Neural-network predictions for real and hypothetical materials (not first-principles results).

[ML-r2SCAN+U] nickel hexafluorosilicate (R-3): hole eff. mass (c direction) = 13 m_e